Approximate values from a learned model for materials that may not exist (not first-principles results)

Cu3Se2 on Cd2SeTe(110) | ML-r2SCAN meta-GGA | interfacial energy per unit area (γ_int): 0.34 J/m2
ScGa/AlN (0001̄) | ML-r2SCAN meta-GGA | interfacial energy per unit area (γ_int): 1.52 J/m2
Er₃Si₅/α-Ga₂O₃ (0001) | ML-r2SCAN meta-GGA | interfacial energy per unit area (γ_int): -4.42 J/m2
Ni₂B/InGaAs₂ (001) | ML-r2SCAN meta-GGA | interfacial energy per unit area (γ_int): 1.32 J/m2